Output of a DFT surrogate for possibly hypothetical materials

At the ML-r2SCAN level, Sr2CeZnS5 [Cmc21] shows a hole mass of 1.64 m_0.

According to ML-r²SCAN+rVV10, CaZn3Te4 [P3m1] has an orientation-averaged linear expansion coefficient α(300 K) of 8.1 ×10⁻⁶ K⁻¹.

According to ML-HSE06, TlSF [P-43n] has a predicted band gap of 1.90 eV.

At the ML-HSE06 level, an antimony(III) sulfide(201) slab [Pnma] (from the bulk band edges) shows an ionization potential (IP) of 5.89 eV.

According to an ML model of a dielectric-dependent hybrid with spin–orbit coupling, the β-Ga0.5Al1.5O3/β-Ga1.75In0.25O3 heterojunction, pseudomorphic on β-Ga2O3(010) (remark: this method failed a lab check) has an Ev(first layer) - Ev(second layer) of -0.08 eV.

According to ML-r2SCAN, Ta4Rh [I4/m] has a formation energy from the elements of -0.25 eV per atom.

At the ML-r2SCAN level, Nb3N2 [P63/mmc] shows a modulus of elasticity in shear of 132 GPa.

According to ML-r²SCAN+U, MnCoSn3F12 [P2/m] (300 K) has a κ_lat without phonon-isotope scattering of 0.90 W/m·K.

At the ML-r²SCAN+rVV10 with HSE06 band edges level, a film of tetragonal strontium molybdate (001) on antiferroelectric lead zirconate (011) shows an Ev(film) - Ev(substrate) of -2.00 eV.

At the ML-r2SCAN level, MgHg2BeTe4 [C2221] shows a formation energy from the elements of -0.45 eV per atom.

At the ML-HSE06 level, a CaB2C2O8(10-11) slab [P-3] (from the bulk band edges) shows an ionization potential (IP) of 8.71 eV.

At the ML-r2SCAN level, TaTlSi7PbO20 [Immm] shows a predicted band gap of 2.42 eV.

At the ML-r2SCAN level, Ba2PdSnO6 [Fm-3m] shows a hole mass of 2.81 m_0.

According to ML-r2SCAN, FeCo4Ni3 [I4/mmm] has a modulus of elasticity in shear of 97 GPa.

According to ML-r²SCAN with hybrid band edges, the amorphous Sn0.9Ho0.1O0.78N0.78/Ga2AsSb interface (remark: a learned potential made the glass; this method failed a lab check; 4f levels left out) has a ΔEc (insulator minus the semiconductor) of -0.10 eV.

At the ML-HSE06 with spin–orbit coupling level, the cadmium sulfide/Al0.25In0.75P heterojunction, pseudomorphic on GaAs(001) (remark: this method failed a lab check) shows an Ev(first layer) - Ev(second layer) of -0.83 eV.

At the ML-r2SCAN level, InGaP2(001) with a Ti2Ga overlayer shows an interfacial energy γ of -0.18 J/m².

According to ML-r²SCAN+U+rVV10, Ni2ClH3 [P-3m1] has a hole mass of 0.89 m_0.

At the ML-r²SCAN with HSE06's shift level, a-Ta2O5-ZrO2-PbO (molar ratio 49.3:35.8:14.9) (remark: a learned potential made the glass; this method failed a lab check) shows a predicted band gap energy by the Tauc method of 4.54 eV.

At the ML-r2SCAN level, a dilute Si solute in W [Pm-3n] shows a solution enthalpy referenced to the pure solute element of 0.19 eV.

According to ML-r2SCAN, LuNaTeO6 [P312] has an average electron effective mass of 0.70 m_0.

According to ML-DD-RSH-CAM, Zn vacancy in MgZn2Al2Te6 [C2] (remark: further charges may be stable) has an acceptor ionization energy (0/1-) of 0.64 eV.

According to ML-r²SCAN with hybrid band edges, amorphous Al0.8Y0.2O1.5 on Si (remark: a learned potential made the glass; this method failed a lab check) has a ΔEc (insulator minus the semiconductor) of 1.62 eV.

According to ML-HSE06, NaGe2N3 [P61] has a predicted band gap of 3.62 eV.